Estimates, from a fitted model

Per our discussion, Ge2STe has an ML-estimated direct band gap of 1.18 electron-volts.

Per our discussion, Cu3Se2Br2 has an ML-estimated direct band gap of 1.02 electron-volts.